Calculated results with some random noise added

Task: estimate the approximate HSE06 result for a complex of a Ga-for-Si substitution and a vanadium-for-Si substitution in 4H-SiC.
Answer: (−/2−) defect level above the top of the valence band 2.46 eV

Q: What does approximate HSE06 give for the nearest-neighbour pair of Si substituting for Al and Ge on the Al sublattice in w-AlN?
A: The location of ε(+2/0) above the valence band edge is 4.02 eV.

Q: What does approximate HSE06 give for the Mg_C-S_C pair in C (space group Fd-3m)?
A: The location of ε(+1/0) above the valence band edge is 0.51 eV.

Q: What does approximate HSE06 give for the N_O-Ta_Hf complex in monoclinic HfO2?
A: The transition level above valence band (+3/0) is 1.85 eV.

Task: estimate the approximate HSE06 result for a single Au atom replacing Si and one S atom in place of a host Si atom on neighbouring sites in silicon (remark: at or just beyond a band edge in HSE06).
Answer: +2/+1 thermodynamic level (from VBM) 0.22 eV

Task: estimate the approximate HSE06 result for a H atom at an interstitial site beside Sr at a Zr site in monoclinic ZrO2 (remark: the host may rearrange around Sr_Zr–H_i(+2); a lower state of Sr_Zr–H_i(+2) may be missing; the host may rearrange around Sr_Zr–H_i(+1)).
Answer: ε(+2/+1) − E_V 0.2 eV

Task: estimate the approximate HSE06 result for a nearest-neighbor pair of a Ti_Ga substitution and substitutional indium on the gallium sublattice in β-Ga2O3 (space group C2/m).
Answer: ε(+1/0) − E_V 3.55 eV

Task: estimate the approximate HSE06 result for an extra, interstitial F atom in crystalline InGaZnO4, with Ga and Zn ordered in rows (remark: F_i can rearrange into a lower defect).
Answer: transition level above valence band (0/-1) 1.1 eV

Q: What does approximate HSE06 give for Y occupying one Hf site adjacent to a single Al atom replacing Hf in HfZrO4 (space group Pc) (an ordered alloy) (remark: the host may rearrange around Al_Hf–Y_Hf(0))?
A: The 0/-2 level, VBM-referenced is 1.45 eV.

Task: estimate the approximate HSE06 result for As on Ga's site next to a vacancy of Ga in zinc-blende GaAs (space group F-43m) (remark: As_Ga–v_Ga can rearrange into a lower defect).
Answer: -1/-2 level, VBM-referenced 1.07 eV

Q: What does approximate HSE06 give for the Mn-on-Ga substitution immediately neighbouring the C-on-Ga substitution in wurtzite GaN?
A: The +2/+1 level, VBM-referenced is 0.27 eV.

Task: estimate the approximate HSE06 result for the 1NN complex of a vacancy on the O sublattice with the Zn vacancy in wurtzite ZnO.
Answer: ε(+1/0) referenced to the valence band edge 0.52 eV

Q: What does approximate HSE06 give for the 1NN complex of In substituting for Sn with N on the O sublattice in rutile SnO2 (space group P42/mnm)?
A: The ε(+3/-1) referenced to the valence band edge is 1.19 eV.

Q: What does approximate HSE06 give for a complex of substitutional C on the Si sublattice and O substituting for N in β-Si3N4?
A: The transition level above valence band (+1/0) is 3.23 eV.

Q: What does approximate HSE06 give for a Si atom occupying an Y site paired with a Zr_Y substitution in bixbyite Y2O3?
A: The +3/+2 level relative to the VBM is 0.42 eV.

Q: What does approximate HSE06 give for an aluminum vacancy paired with interstitial hydrogen in α-Al2O3 (remark: the host may rearrange around v_Al–H_i(+2); the host may rearrange around v_Al–H_i(+1))?
A: The transition level above valence band (+2/+1) is 0.91 eV.